Estimated by a model fitted to DFT

* C in Fd-3m, Al on C's site next to interstitial N: ML-HSE06 (remark: shallow levels aren't counted) trap level Et − Ev (0/-) 3.18 eV
* ordered Hf₀.₅Zr₀.₅O₂ in Pc, Sr_Hf–C_Zr complex, chemically ordered alloy: ML-predicted HSE06 (remark: shallow levels aren't counted) trap level Et − Ev (4-/6-) 5.25 eV
* alpha-Al₂O₃ in R3̄c, F_O–Ca_Al complex: estimated HSE06 (remark: shallow levels aren't counted) trap level Et − Ev (0/2-) 7.73 eV
* wurtzite GaN in P63mc, C on N's site next to interstitial Mn: ML-estimated HSE06 (remark: shallow levels aren't counted) trap level Et − Ev (0/-) 3.13 eV
* GaAs, Cᵢ–B_Ga complex: ML-HSE06 (remark: shallow levels aren't counted) trap level Et − Ev (0/-) 1.1 eV
* ZrSiO4 in I41/amd, As on O's site next to interstitial O: estimated HSE06 (remark: shallow levels aren't counted) trap level Et − Ev (4+/3+) 0.99 eV
* quartz (SiO₂) in P3₂21, Br_O–Be_Si complex: surrogate HSE06 (remark: shallow levels aren't counted) trap level Et − Ev (2+/+) 0.08 eV
* β-Si₃N₄ in P6₃/m, Sr_Si–P_Si complex: estimated HSE06 (remark: shallow levels aren't counted) trap level Et − Ev (+/0) 1.1 eV
* beta-Ga₂O₃ in C2/m, Naᵢ–Cuᵢ complex: estimated HSE06 (remark: shallow levels aren't counted) trap level Et − Ev (2+/0) 3.69 eV
* zircon-type HfSiO₄, Ga_O–Cd_Hf complex: ML-HSE06 (remark: shallow levels aren't counted) trap level Et − Ev (5+/4+) 0.06 eV
* diamond-cubic Ge in Fd-3m, Ni on Ge's site next to interstitial Cl: ML-predicted HSE06 (remark: shallow levels aren't counted) trap level Et − Ev (+/-) 0.18 eV
* rutile TiO₂ in P4₂/mnm, Si_O–Re_Ti complex: ML-predicted HSE06 (remark: shallow levels aren't counted) trap level Et − Ev (8+/7+) 1.63 eV
* MgO, Sn_Mg–La_Mg complex: ML-HSE06 (remark: shallow levels aren't counted) trap level Et − Ev (0/-) 6.27 eV
* cubic Y₂O₃ in Ia3̄, N_O–Fe_Y complex: estimated HSE06 (remark: shallow levels aren't counted) trap level Et − Ev (2+/0) 2.1 eV
* monoclinic HfO2 in P21/c, interstitial N next to interstitial N: ML-HSE06 (remark: shallow levels aren't counted) trap level Et − Ev (4+/2+) 1.18 eV
* c-BN, W_B–Si_B complex: ML-HSE06 (remark: shallow levels aren't counted) trap level Et − Ev (-/2-) 5.71 eV
* monoclinic ZrO₂ in P2₁/c, V_O–C_Zr complex: estimated HSE06 (remark: shallow levels aren't counted) trap level Et − Ev (3-/4-) 4.9 eV
* bixbyite In₂O₃ in Ia3̄, Naᵢ–Se_O complex: surrogate HSE06 (remark: shallow levels aren't counted) trap level Et − Ev (5+/3+) 0.41 eV
* hexagonal La2O3 in P-3m1, Al on La's site next to Zn on La's site: ML-predicted HSE06 (remark: shallow levels aren't counted) trap level Et − Ev (-/3-) 4.8 eV
* Si, vanadium interstitial adjacent to the K interstitial: ML-estimated HSE06 (remark: shallow levels aren't counted) trap level Et − Ev (2+/+) 0.6 eV
* zinc-blende Si₀.₅Ge₀.₅ in F4̄3m, V_Ge–Sr_Si complex, chemically ordered alloy: ML-predicted HSE06 (remark: shallow levels aren't counted) trap level Et − Ev (0/-) 0.57 eV
* rutile GeO₂, Te_O–Sc_Ge complex: ML-estimated HSE06 (remark: shallow levels aren't counted) trap level Et − Ev (+/0) 1.7 eV
* 4H-SiC, In_C–Cl_C complex: estimated HSE06 (remark: shallow levels aren't counted) trap level Et − Ev (3+/2+) 0.46 eV
* ZnSe, Coᵢ–P_Se complex: ML-predicted HSE06 (remark: shallow levels aren't counted) trap level Et − Ev (+/0) 0.86 eV